Estimated by a model fitted to DFT

Calculations on a complex of Y replacing a Hf atom and a Li_i interstitial in monoclinic HfO2 (P21/c) with estimated HSE06 yield a neutral-state association energy of 5.28 eV.
Calculations on the 1NN complex of the Y-on-In substitution with the N interstitial in In0.5Ga0.5As, with In and Ga in alternate (001) planes (the real alloy is mostly random) with estimated HSE06 yield a pair binding energy at total charge -1 of 0.4 eV.
Calculations on the nearest-neighbour pair of Sn on the Si sublattice and Ge occupying one Si site in β-Si3N4 with ML-predicted HSE06 yield a binding energy (attraction positive) for Ge_Si(0) + Sn_Si(0) → Ge_Si–Sn_Si(0) of -0.09 eV.
Calculations on Be at a site normally held by Ga with Ga at an interstitial site as its nearest neighbour in wurtzite GaN with ML-HSE06 yield a pair binding energy at total charge +2 of 4.18 eV.
Calculations on B on the Zr sublattice directly beside a single C atom replacing O in HfZrO4 (Pc) (an ordered alloy) with estimated HSE06 yield a binding energy (positive if they attract) (B_Zr(-1) + C_O(-2) → B_Zr–C_O(-3)) of 0.57 eV.
Calculations on a nearest-neighbor pair of a Si_Al substitution and a Fe_Al substitution in corundum (Al2O3) with ML-predicted HSE06 yield a binding energy for E_F pinned at mid-gap of 0.43 eV.
With ML-estimated HSE06, we obtain for one Zr atom in place of a host Si atom with the Li-on-Si substitution as its nearest neighbour in α-quartz SiO2 a neutral complex dissociation energy of 1.69 eV.
With surrogate HSE06, we obtain for the Li_i-O_i complex in 4H-SiC a complex binding energy, Li_i(+1) + O_i(0) → Li_i–O_i(+1) of 1.06 eV.
Calculations on a complex of gallium at a tin site and hafnium in place of one tin atom in α-SnO with surrogate HSE06 yield a complex binding energy for total charge 0 of 0.06 eV.
With ML-estimated HSE06, we obtain for a nearest-neighbor pair of interstitial Cu and an extra, interstitial C atom in diamond cubic Si a charge-conserving binding energy for C_i(-1) + Cu_i(+1) → C_i–Cu_i(0) of 1.38 eV.
With ML-estimated HSE06, we obtain for a complex of a Ba_Ge substitution and silicon replacing a germanium atom in rutile GeO2 a binding energy for Ba_Ge(0) + Si_Ge(0) → Ba_Ge–Si_Ge(0) of 0.65 eV.
With ML-HSE06, we obtain for the Be interstitial as a nearest neighbour of the V_Zr defect in monoclinic ZrO2 a neutral-state association energy of 7.64 eV.
Calculations on an empty In lattice site with substitutional Fe on the Zn site as its nearest neighbour in InGaZnO4 (P2/m) (an ordered alloy) with estimated HSE06 yield a binding energy for Fe_Zn(+1) + v_In(-2) → Fe_Zn–v_In(-1) of 0.9 eV.